Estimated by a model fitted to DFT

{"formula": "BN", "sg": "F-43m", "case": "Br atom at an interstitial site [-1], zinc-blende", "xc": "estimated r2SCAN", "migration enthalpy [eV]": 2.57}